* HgGaI4 in P-1, No. 2, (011) slab: ML-r2SCAN+rVV10 γ_surf 0.14 J m⁻²
* single-layer PtS2/TaS2: ML-r2SCAN+rVV10 with HSE06 band edges (remark: this method failed a lab check) electron injection barrier 1.71 eV
* Na11Ca3Ti10Nb12O44 in P-4m2, No. 115: ML-r2SCAN+rVV10 heat of formation -2.86 eV/atom
* La3NiSi3 in C2/m, No. 12, (11-1) slab: ML-DFT-r2SCAN γ_surf 0.85 J m⁻²
* a-La0.5Si0.44Ta0.06O0.89N0.59: ML-DFT-r2SCAN (remark: a learned potential made the glass) ΔE_form -2.55 eV/atom
* V4O3S6 in P2_1/m, No. 11, (101) slab: ML-r2SCAN+D4 γ_surf 0.24 J m⁻²
* Zn8Se2Te5Cl2 in Immm, No. 71: ML-r2SCAN+rVV10 heat of formation -0.64 eV/atom
* Pd2CdZn in P4/mmm, No. 123: ML-DFT-r2SCAN G-modulus 49 GPa
* hafnium in P6_3/mmc, No. 194, dilute Al impurity: ML-DFT-r2SCAN solution energy relative to the elemental solute -0.63 eV
* Ca3MgTe9Rh3 in P2/m, No. 10, (001) slab: ML-DFT-r2SCAN γ_surf 0.40 J m⁻²
* TiNiZn2 in C2/m, No. 12: ML-DFT-r2SCAN G-modulus 47.8 GPa
* CdCHCl2 in P-3m1, (10-18) surface: ML-r2SCAN+rVV10 VBM depth below vacuum 7.04 eV
* Al2O3/RhV interface: ML-DFT-r2SCAN (remark: a learned potential made the glass; this method failed a lab check) effective gate work function φm,eff 4.25 eV
* Al0.9375Ga0.0625Sb/In0.9375Al0.0625As heterojunction grown on GaSb(001): ML-HSE06 + SOC (remark: this method failed a lab check) conduction band offset (In0.9375Al0.0625As relative to Al0.9375Ga0.0625Sb) -1.32 eV
* a-Zr92N8 (at.%, density 2.383 g/cm³): ML-r2SCAN+rVV10 (remark: a learned potential made the glass) Young's modulus of elasticity 84 GPa
* Hf3CoNb2Al2 in Pm: ML-r2SCAN, quasi-harmonic to first order mean linear thermal expansion coefficient at 300 K from r2SCAN 7.8 ×10⁻⁶ K⁻¹
* RbSr5Rh3 in Cmcm, No. 63: ML-DFT-r2SCAN bulk resistivity at room temperature 60 μΩ-cm
* NbGeSb in Pnma, No. 62, (001) slab: ML-DFT-r2SCAN work function 4.76 eV
* Ga3Si on amorphous Al2O3: ML-DFT-r2SCAN (remark: a learned potential made the glass) unrelaxed Wad 0.93 J m⁻²
* Sc6CrBi2 in P-62m, No. 189: ML-DFT-r2SCAN predicted VBM–CBM gap 0.00 eV
* Si0.375Ge0.625/Si0.71875Ge0.28125 heterojunction grown on Si0.71875Ge0.28125(001): ML-HSE06 + SOC (remark: this method failed a lab check) conduction band offset (Si0.71875Ge0.28125 relative to Si0.375Ge0.625) -0.17 eV
* crystalline Ru3Au on amorphous HfO2: ML-DFT-r2SCAN (remark: a learned potential made the glass; this method failed a lab check) effective gate work function φm,eff 4.75 eV
* Tl (0001)–tetragonal zirconia-structured HfO2 (101) interface: ML-r2SCAN+rVV10 (remark: this method failed a lab check) reversible work per unit area to separate the interface into two free surfaces 0.46 J m⁻²
* Mg3Ta9Bi4Pd in I4/mmm, No. 139: ML-r2SCAN, from the Fermi surface mean free-carrier plasma frequency ωpl 3.27 eV